Estimates, from a fitted model

The ML-estimated Young modulus characteristic of PtK2Se15 is 25.0 GPa.

The ML-estimated Young modulus characteristic of Lu1.6Yb0.4Ge2O7 is 271 GPa.